Machine-learning estimates, not calculations

monoclinic ZrO2, 1NN complex of the Nb-on-Zr substitution with Sn on the Zr sublattice / ML-HSE06 / binding energy (positive if they attract) (Nb_Zr(0) + Sn_Zr(-1) → Nb_Zr–Sn_Zr(-1)) 0.3 eV
monoclinic HfO2, 1NN complex of the N interstitial with the Li interstitial / ML-predicted HSE06 (remark: shallow levels aren't counted) / (+2/0) level measured from the valence band maximum 2.24 eV
β-SiC, Sr on the Si sublattice directly beside K at an interstitial site / ML-predicted HSE06 / binding energy (Fermi level at the conduction band's bottom) 1.42 eV